Rough figures, taken from calculations and perturbed at random.

In approximate DFT-HSE06, the E$_b$ (energy released on pairing) for (W$_\text{Hf}$–V$_\text{Zr}$)[7-] formed from W$_\text{Hf}$[3-] + V$_\text{Zr}$[4-] associated with the V$_\text{Zr}$–W$_\text{Hf}$ complex in monoclinic ordered Hf$_{0.5}$Zr$_{0.5}$O$_2$ (Pc, monoclinic, chemically ordered alloy) (remark: some electrons of W_Hf–v_Zr(-7) may be the host's own; W_Hf–v_Zr(-7) may not be converged; some electrons of W_Hf(-3) may be the host's own; v_Zr can rearrange into a lower defect; a level of W_Hf–v_Zr may be missing) is -0.93 eV.
For the E$_b$ (energy released on pairing) for (La$_\text{Hf}$–Si$_\text{Hf}$)[-] formed from La$_\text{Hf}$[-] + Si$_\text{Hf}$[0] of the Si$_\text{Hf}$–La$_\text{Hf}$ complex in monoclinic ordered Hf$_{0.5}$Zr$_{0.5}$O$_2$ (Pc, monoclinic, chemically ordered alloy) (remark: La_Hf–Si_Hf(-1) can rearrange into a lower defect), approximate DFT-r2SCAN yields 0.48 eV.
For the V$_\text{S}$–N$_\text{S}$ complex in tungstenite (tungsten disulfide) (P6$_3$/mmc, hexagonal) (remark: N_S–v_S(-2) has its parts in two layers), we find the approximate DFT-HSE06 E$_b$ (energy released on pairing) for Fermi energy at the conduction band edge to be about -0.2 eV.
Q: What is the approximate DFT-HSE06 E$_b$ (energy released on pairing) for (V$_\text{O}$–H$_\text{i}$)[-] formed from V$_\text{O}$[0] + H$_\text{i}$[-] for the H$_\text{i}$–V$_\text{O}$ complex in zircon (ZrSiO$_4$)? A: 0.59 eV.
Checked the approximate PBE0 E$_b$ (energy released on pairing) for (Sc$_\text{Zr}$–F$_\text{i}$)[2-] formed from Sc$_\text{Zr}$[-] + F$_\text{i}$[-] for the F$_\text{i}$–Sc$_\text{Zr}$ complex in m-zirconia (remark: Sc_Zr–F_i can rearrange into a lower defect; F_i can rearrange into a lower defect) and got about -0.11 eV.
Next is P on C's site next to interstitial C in C (Fd-3m), where approximate DFT-HSE06 puts the E$_b$ (energy released on pairing) for (P$_\text{C}$–C$_\text{i}$)[2+] formed from P$_\text{C}$[+] + C$_\text{i}$[+] at about 0.11 eV.
